AlN (10-10)/KInTe2 (110) junction; ML-r2SCAN+rVV10 with HSE06 band edges; CBO (AlN − KInTe2): 2.5 eV
Fe4SiCl12F4 [I222]; ML-r2SCAN+U; stiffness matrix element C13: 9 GPa
CsYbTe2 [P63/mmc]; ML-r2SCAN+rVV10; F_vib(600 K): -266 meV per atom
MgGa2GeP4 [I-4]; ML-r2SCAN+rVV10; isochoric specific heat capacity (298 K): 0.48 J/g·K
Ge (110)/Sc2Se3 (001) junction; ML-r2SCAN+rVV10 with HSE06 band edges; CBO (Ge − Sc2Se3): 0.5 eV
Na2TlSnAs2Pd4 [R3m]; ML-DFT-r2SCAN; plasmonic quality factor −ε1/ε2 at 633 nm: 0.3
SrSn2 [P-3m1]; ML-r2SCAN+rVV10; total magnetic moment per atom: 0.00 μB per atom
V2Pt9In [P4/mmm]; ML-DFT-r2SCAN; ε′(633 nm): 3
Sc12In3Ga6NiRh2 [R-3m]; ML-DFT-r2SCAN; intensity reflection coefficient at 650 nm: 50 %
TeMn2Se7 [Pa-3]; ML-r2SCAN+U; Poisson ratio: 0.27
Mg2MnZn10 [I4/mmm]; ML-DFT-r2SCAN; ε2^inter(2 eV): 30
a-HfSiAlOx (Hf:Si:Al = 43:30:27); ML-r2SCAN with HSE06's shift (remark: a learned potential made the glass; this method failed a lab check); RI at 633 nm: 1.80
K5TaVO6F3 [P21]; ML-r2SCAN+SOC; spin-splitting energy ΔE (VB): 0.0 meV
ScPd4Ge2 [P42/mnm]; ML-DFT-r2SCAN; T_lum (film thickness 10 nm): 28 %
Bi2OSe2 [R3m]; ML-r2SCAN+rVV10 and r2SCAN; highest piezoelectric d constant for shear deformation: 63 pC/N
Li8TiO6 [R-3], for T = 300 K; ML-DFT-r2SCAN; median mean free path (MFP) of heat-conducting phonons: 18 nm
Sc5PtIn4 [P4/mmm]; ML-DFT-r2SCAN; ħω_p,min: 3.0 eV
CoGa2Br2F2 [P21]; ML-r2SCAN+rVV10 shifted to the HSE06 gap; threshold energy for direct absorption of 10 per micrometer: 3.4 eV
LaCu6In2 [P4/mmm]; ML-DFT-r2SCAN; RMS Fermi velocity: 6.3 ×10⁵ m/s
YCu9Ag2 [R-3m]; ML-DFT-r2SCAN; bare intraband plasma frequency ħω_p: 4.8 eV
La2CdS4 [I-42d]; ML-r2SCAN shifted to the HSE06 gap; real part of the complex refractive index at 589 nm: 2.8
Zr6InSb2 [P-62m]; ML-DFT-r2SCAN; Poisson ratio: 0.30
Ca6Pt2In [Immm]; ML-DFT-r2SCAN; CIE 1976 lightness: 82
Cs5TlBr6 [P4/n]; ML-r2SCAN+rVV10; estimated min. direct gap (incl. SOC): 4.0 eV